Learned estimates of DFT results for possibly hypothetical materials (not calculations):

SiO2 (space group P3221), C on Si's site | ML-DFT (r2SCAN) (remark: further charges may be stable) | charge-state transition level (+/0) referenced to the VBM: 1.1 eV
GaPSb (Sb fraction 0.75)/In0.1875Al0.0625Ga0.75As on a (001) InP substrate | ML-HSE06 with spin–orbit coupling (remark: this method failed a lab check) | conduction band lineup (In0.1875Al0.0625Ga0.75As measured from GaP0.25Sb0.75): -0.6 eV
interface between Ta3Lu and Al2O3 | ML-DFT (r2SCAN) (remark: a learned potential made the glass) | W_sep (unrelaxed): 3.4 J m-2
MgSO2 (space group P-1, triclinic) | ML-r2SCAN+rVV10 | ΔEf: -2.0 eV atom⁻¹
V2ZnC MAX phase | ML-DFT (r2SCAN) | ρ(300 K): 53 μΩ-cm
Ca2AlSbO6(001) slab (space group P2_1/c, monoclinic), from the bulk band edges | ML-hybrid DFT (HSE06) | IP: 6.2 eV
largely disordered HfW on amorphous Al2O3 | ML-DFT (r2SCAN) (remark: a learned potential made the glass) | W_sep (unrelaxed): 4.2 J m-2
zinc gallium selenide (space group P-42m, tetragonal) | ML-DFT (r2SCAN) | εs: 10